{"compound": "AsGeP (001)", "space_group": "P21", "system": "from the bulk band edges", "method": "ML-r²SCAN+rVV10", "ionization potential (IP) [eV]": 5.40}